InTi2AuN (P4/mmm) was studied in ML-r2SCAN, where its T_lum (film thickness 10 nm) equals 23.0 %.
Within ML-r²SCAN+rVV10, intermetallic ScSn3Bi5 (P1) is found to have an incompressibility K of 35 GPa.
Within ML-HSE06, Ga3Pt6RhSe15F7 (P1) is found to have a predicted direct gap Eg,dir with spin-orbit coupling included of 1.03 eV.
Within ML-r²SCAN+rVV10, BaLaCuTeO2 (Cmcm) is found to have an E_CB2 − E_CB1 of 0.24 eV.
Ge2SiS4 (P21/c) was studied in ML-r²SCAN+rVV10, where its valence-band separation Ev1 − Ev2 equals 0.002 eV.
Within ML-r2SCAN, intermetallic ScRhZn2 (Pmmn) is found to have a SOC-corrected cohesive energy of 3.64 eV per atom.
Within ML-r²SCAN+rVV10, CuCd2ZnTe4 (I-4) is found to have a F_vib(1000 K) of -517 meV per atom.
intermetallic Ti2FeHg2 (I4/m) was studied in ML-r2SCAN, where its absorption cross section per unit volume of a small sphere in water from 700 to 1350 nm equals 4.82 μm²/μm³.
calcium vanadium oxide (Ca2VO3) (P-3m1) was studied in ML-r²SCAN+U, where its F_vib(100 K) equals 58.6 meV per atom.
intermetallic CaEu2Cd3 (Cmmm) was studied in ML-r2SCAN, where its interband ε2 at 1 eV equals 23.3.
Within ML-r²SCAN with HSE06 band edges, the O_S defect in Nd2O2S (neodymium oxysulfide) (P-3m1) (remark: further charges may be stable; 4f levels left out) is found to have a donor ionization energy (+/0) of 3.88 eV.
Rb5IO6 (Pban) was studied in ML-r2SCAN, where its E_CB2 − E_CB1 equals 1.04 eV.
intermetallic Mg4TiPd15 (P4/mmm) was studied in ML-r2SCAN, where its largest principal value of ωp equals 4.39 eV.
intermetallic Ca3CoAg (P21/m) was studied in ML-r2SCAN, where its unscreened Drude plasma energy equals 2.40 eV.
Within ML-r²SCAN+rVV10 shifted to the HSE06 gap, CeSeCl (P4/nmm) is found to have a direct optical absorption coefficient α at λ = 589 nm of 0.1 per μm.
potassium yttrium zirconium fluoride (K2YZr3F17) (R-3) (for T = 300 K) was studied in ML-r2SCAN, where its median phonon mean free path for heat conduction equals 4.2 nm.